Machine-learning estimates, not calculations

| Compound | Space group | System | Functional | Result |
|---|---|---|---|---|
| Ga1 In1 O4 Zn1 | #10 | P-on-Zn substitution adjacent to a Si-on-In substitution, chemically ordered alloy | estimated HSE06 hybrid DFT | complex binding energy (P_Zn[+1] + Si_In[+1] -> (P_Zn-Si_In)[+2], isolated defects minus complex) 0.02 eV |
| rutile TiO2 | #136 | I-on-O substitution adjacent to a Sn-on-Ti substitution | estimated HSE06 hybrid DFT | complex binding energy (I_O[+1] + Sn_Ti[0] -> (I_O-Sn_Ti)[+1], isolated defects minus complex) -0.13 eV |
| beta-Ga2O3 | C2/m | Li on Ga's site next to interstitial Co | surrogate HSE06 hybrid DFT | complex binding energy (Fermi level at the host's own trapped hole's level, isolated defects minus complex) 0.57 eV |
| wurtzite ZnO | #186 | Ge-on-Zn substitution adjacent to a Hf-on-Zn substitution | estimated HSE06 hybrid DFT | complex binding energy (neutral defects, isolated defects minus complex) 0.42 eV |